According to ML-r2SCAN+U, the barium ruthenium fluoride Ba2Ru3F10 (C2/m, No. 12) has a CB1–CB2 separation within the CBM spin channel of 0.04 eV.

According to ML-r²SCAN, SnAs2P2S8 (P4/nmm) has a F_vib(50 K) of 42.5 meV atom⁻¹.